Cd₂Si₃Ag₆Hg₄S₁₅ (P1, no. 1) / ML-r2SCAN / G-modulus: 15.3 GPa
largely disordered Sr3Ir on amorphous ZrO2 with 2 O/nm² between them / ML-r2SCAN (remark: a learned potential made the glass; this method failed a lab check) / effective workfunction Φ_eff: 3.43 eV
glassy Sc₀.₃₆Hf₀.₃₄La₀.₃O₁.₆₇ / ML-r2SCAN (remark: a learned potential made the glass) / static dielectric constant ε0: 21.8
single-layer BiOCl/Bi(0001) / ML-r²SCAN+rVV10 with HSE06 band edges (remark: this method failed a lab check) / Schottky barrier to the conduction band: -0.16 eV
NiAs2 on Si(110), with segregated Pt / ML-r²SCAN with HSE06 band edges (remark: this method failed a lab check) / Schottky barrier to the conduction band: 0.66 eV
BaMg₄ZnCrN₆ (C2/c, no. 15) / ML-r2SCAN / estimated bandgap: 1.60 eV
magnesiochromite (magnesium chromite), (211) slab, from the bulk band edges / ML-HSE06 / E_vac − E_VBM: 6.89 eV
Ba₂Nb₂O₇ (barium niobium oxide) (P2₁, no. 4), neutral oxygen monovacancy (V_O), O-rich growth conditions / ML-r2SCAN / defect formation energy: 5.65 eV
SnTa on amorphous HfSiO4 with 2 O/nm² between them / ML-r2SCAN (remark: a learned potential made the glass; this method failed a lab check) / effective workfunction Φ_eff: 4.82 eV
Co(0001) on Ga2O3(100) (β-gallia structure) / ML-r²SCAN+rVV10 with HSE06 band edges / Schottky barrier to the conduction band: 0.54 eV
Mg₆SnNb₄O₁₈ (magnesium tin niobium oxide) (R-3m, no. 166) / ML-r2SCAN / high-frequency dielectric constant: 3.79
InSbAs₃Se₇ (P-31m, no. 162), (0001) slab / ML-r2SCAN / hydrogen adsorption energy calculated with the r²SCAN functional: 0.58 eV
Au5Zn4Ge (P4/mmm), Ge and Au on each other's sites, charge: 0 / ML-r2SCAN / antisite pair formation energy (nearby sites): 0.18 eV
ordered Cs₃Rb₃BeBi₂Te₀.₅Se₀.₅ (R-3m, no. 166) / ML-DD-RSH-CAM with spin-orbit coupling / estimated bandgap: 1.80 eV
Sr₂CrO₄ (strontium chromium oxide) (Pnma, no. 62) / ML-r²SCAN+U (remark: without LO-TO splitting) / maximum zone-center phonon frequency (no LO-TO splitting): 820 1/cm
Al₆TeO₁₂ (R-3, no. 148) / ML-r²SCAN+U / ΔHf: -2.91 eV per atom